Take the ML-estimated band-gap energy of Ag1 Nb1 O7 S2 to be 3.0 electronvolts.